Approximate values: calculated results with some random noise added.

Method: approximate r²SCAN; property: ΔE$_{seg}$ (deepest site); structure: Si-doped Ag at 550 K; value: -0.8 eV.
What does approximate r²SCAN give for the ΔE$_{seg}$ (deepest site) of Si-doped W at 900 K? about -2.22 eV.
Approximate r²SCAN ΔE$_{seg}$ (deepest site) for Ir-doped Pd at 400 K: -0.32 eV.
Going by approximate r²SCAN, the ΔE$_{seg}$ (deepest site) for F in Ti at 900 K should be about 0.0 eV.
Our approximate r²SCAN estimate of the ΔE$_{seg}$ (deepest site) for As in Co at 900 K is -0.78 eV.
Q: What is the approximate r²SCAN ΔE$_{seg}$ (deepest site) for H-doped Ta at 500 K? A: 0.1 eV.
For In-doped Pd at 550 K, approximate r²SCAN gives the ΔE$_{seg}$ (deepest site) as about -0.2 eV.
In approximate r²SCAN, the ΔE$_{seg}$ (deepest site) associated with H-doped Ta at 500 K is about -0.33 eV.
The ΔE$_{seg}$ (deepest site) that approximate r²SCAN assigns to Ru-doped Ag at 450 K is -0.1 eV.
With approximate r²SCAN, the ΔE$_{seg}$ (deepest site) for Rh-doped Au at 550 K is 0.13 eV.
